According to ML-r2SCAN meta-GGA, crystalline Hf₃TaN₄ deposited on Al₂O₃ (remark: a learned potential made the glass; this method failed a lab check) has an effective work function (EWF) of 4.93 eV.